Machine-learning estimates, not calculations

Co2MnGe(110)/NaI(110) junction / surrogate r2SCAN+rVV10 (remark: this method failed a lab check: work of separation) / work of separation: 0.6 J/m2
TiTc(100)/CuAu3(110) junction / surrogate r2SCAN+rVV10 / work of separation: 3.86 J/m2
P63/mmc Zr(0001) on Fm-3m Co2MnGa(110) / surrogate r2SCAN+rVV10 / work of separation: 4.26 J/m2
GdSb(100)/LuIr2(110) junction / surrogate r2SCAN+rVV10 / work of separation: 2.94 J/m2
Mg2Ge(110)/ZnGeP2(110) junction / surrogate r2SCAN+rVV10 / work of separation: 1.47 J/m2
Cmce LaOS(201) on Fm-3m PbS(100) / surrogate r2SCAN+rVV10 / work of separation: 0.68 J/m2
CaAgAs(10-10)/Bi2Se3(0001) junction / surrogate r2SCAN+rVV10 / work of separation: 0.72 J/m2
Os(0001) on YAlO3(100) (orthorhombic perovskite structure) / surrogate r2SCAN+rVV10 (remark: this method failed a lab check: a work of adhesion's change between two substrates) / work of separation: 1.43 J/m2
Ni(001) in contact with TiSi(110) (FeB structure) / surrogate r2SCAN+rVV10 (remark: this method has passed no lab check, and failed one on pairs that react) / work of separation: 4.45 J/m2
Nb3Te4(10-10)/Sr2SnS4(100) junction / surrogate r2SCAN+rVV10 (remark: this method failed a lab check: work of separation) / work of separation: 1.06 J/m2
NbGe2(10-10)/BiSe2(100) junction / surrogate r2SCAN+rVV10 (remark: this method failed a lab check: work of separation) / work of separation: 1.8 J/m2
Fm-3m NdSe(100) on Cmcm ZrSi2(001) / surrogate r2SCAN+rVV10 / work of separation: 1.54 J/m2
TiAl(101)/AuZn(110) junction / surrogate r2SCAN+rVV10 / work of separation: 2.98 J/m2
4H SiC(10-10) on Fm-3m Na2Te(111) / surrogate r2SCAN+rVV10 / work of separation: 0.79 J/m2
V(110)/CoPt(100) junction / surrogate r2SCAN+rVV10 / work of separation: 5.3 J/m2
TiSb2(101)/PrBr3(11-20) junction / surrogate r2SCAN+rVV10 (remark: this method failed a lab check: work of separation) / work of separation: 0.38 J/m2